Properties predicted by machine learning for real and hypothetical materials (not simulated directly):

| Formula | Space group | System | Method | Remark | Result |
|---|---|---|---|---|---|
| orthorhombic Al₂GeTe₅ | Pmmn | - | ML-r2SCAN+rVV10 | - | predicted E_gap 0.09 eV |
| non-crystalline gallium-germanium-antimony-selenium (9 at.% Ga, 29 at.% Ge, 10 at.% Sb and 52 at.% Se) | - | - | ML-r2SCAN+D3 | a learned potential made the glass | ΔEf -0.21 eV atom⁻¹ |
| hexagonal LaPd₂Zn₃ | P6/mmm | - | ML-DFT (r2SCAN) | - | bulk modulus B 106 GPa |
| tetragonal LuTa₄Al₈ | I4/mmm | (111) slab | ML-DFT (r2SCAN) | - | surface energy per unit area 2.06 J/m2 |
| orthorhombic MgCu₃ | Pmmn | - | ML-DFT (r2SCAN) | - | predicted E_gap 0.00 eV |
| rhombohedral Al₈ZnCdSb₈S₂ | R3m | - | ML-DFT (r2SCAN) | - | shear modulus G 28.8 GPa |
| In3Hf on amorphous ZrO2 with 4.5 O/nm² between them | - | - | ML-DFT (r2SCAN) | a learned potential made the glass; this method failed a lab check | effective work function of the metal on the dielectric 4.00 eV |
| rhombohedral Sr₉Ni₇O₂₁ | R-3c | - | ML-hybrid DFT (HSE06) | - | predicted E_gap 2.63 eV |